Machine-learning estimates, not calculations

Pa-3 CuS2(110) on I41md TaP(101) | ML-r2SCAN+rVV10 | separation work: 3.44 J/m²
cubic Nb₃Pt(100) covered by hexagonal TaGe₂(101̄0) | ML-r2SCAN+rVV10 | separation work: 4.44 J/m²
C2/m TiO(201) on Im-3m W(110) | ML-r2SCAN+rVV10 | separation work: 3.48 J/m²
orthorhombic Ca₃SiO(001) covered by cubic Cu₃VS₄(110) | ML-r2SCAN+rVV10 | separation work: 1.63 J/m²
cubic YSe(100) covered by hexagonal LaCu₂(101̄1) | ML-r2SCAN+rVV10 | separation work: 1.27 J/m²
cubic Mg₃NF₃(100) covered by cubic NbN(100) | ML-r2SCAN+rVV10 (remark: this method failed a lab check: work of separation) | separation work: 0.82 J/m²
Pm-3m Ni3Si(111) on Fm-3m Ar(111) | ML-r2SCAN+rVV10 (remark: this method failed a lab check: work of separation) | separation work: 0.23 J/m²
cubic LaRu₂(100) covered by hexagonal YCu₅(101̄0) | ML-r2SCAN+rVV10 | separation work: 2.87 J/m²
P63/mmc NiAs(10-11) on P21/m HfS3(001) | ML-r2SCAN+rVV10 (remark: this method failed a lab check: work of separation) | separation work: 0.87 J/m²
Cmcm Zr3AlN(001) on P-1 In4Sn3O12(100) | ML-r2SCAN+rVV10 (remark: this method failed a lab check: work of separation) | separation work: 3.51 J/m²
orthorhombic Sr₂Sn(001) covered by orthorhombic SrCaSn(001) | ML-r2SCAN+rVV10 | separation work: 1.34 J/m²
cubic CsPbCl₃(100) covered by tetragonal Mo₂B(211) | ML-r2SCAN+rVV10 (remark: this method failed a lab check: work of separation) | separation work: 1.25 J/m²